Estimated by a model fitted to DFT

Within surrogate HSE06, the nearest-neighbour pair of Ba occupying one La site and the F_O substitutional defect in hexagonal La2O3 is found to have a defect-pair binding energy for Ba_La(-1) + F_O(+1) → Ba_La–F_O(0) of 0.3 eV.